Compound  Space group  System  Functional  Remark  Result
orthorhombic Ba2OBr2  Ibam, #72  300 K  ML-r2SCAN+rVV10  -  κ_lat without phonon-isotope scattering 1.05 W/mK
ZrLaSiOx glass (Zr:La:Si = 85:8:7)  -  -  ML-DFT-r2SCAN  a learned potential made the glass  static dielectric constant ε0 22.6
potassium niobate/SrHf0.25Ge0.75O3 interface on AgTaO3(001)  -  -  an ML model of a dielectric-dependent hybrid + spin-orbit coupling  this method failed a lab check  conduction-band edge of SrHf0.25Ge0.75O3 above that of KNbO3 1.70 eV
Ta0.57Al0.43Ox glass  -  -  ML-DFT-r2SCAN  a learned potential made the glass  static dielectric constant ε0 12.9
monoclinic MgHf23Ga12N12  Pm, #6  (0 1 1) slab  ML-DFT-r2SCAN  -  surface energy σ 1.73 J m⁻²
tetragonal LaHfSb  I4/mmm, #139  -  ML-r2SCAN+rVV10  -  plasma frequency 3.03 eV
Y4Sb3O  Cm  -  ML-DFT-r2SCAN  -  shear modulus μ 35.8 GPa
tetragonal Y2AgSi2  P4/mbm, #127  (1 0 0) slab  ML-r2SCAN+rVV10  -  E_vac − EF 3.58 eV
monoclinic RbCu3Se2  C2, #5  -  ML-r2SCAN+rVV10  -  electron effective mass 0.32 m0
hexagonal Cu3In  P63/mmc, #194  -  ML-r2SCAN+rVV10  -  shear modulus μ 39.4 GPa
orthorhombic ZrVCoRuGe2  Pmm2, #25  -  ML-DFT-r2SCAN  -  shear modulus μ 89 GPa
tetragonal LaTaO4 (lanthanum tantalate)  I4/mmm, #139  -  ML-DFT-HSE06  -  clamped-ion dielectric permittivity ε(∞) 4.13
C9H15AlN8  R-3m  -  ML-r2SCAN+rVV10  -  mh* 5.4 m0
rhombohedral InGaF6  R-3, #148  -  ML-r2SCAN and HSE06  -  static dielectric constant ε0 5.91
trigonal CdZnSe2  P3m1, #156  -  ML-r2SCAN and r2SCAN+rVV10  -  static dielectric constant ε0 9.8
titanium hafnium oxynitride glass (Ti0.63Hf0.37ON0.667)  -  -  ML-r2SCAN+rVV10  a learned potential made the glass  density 6.48 g/cm^3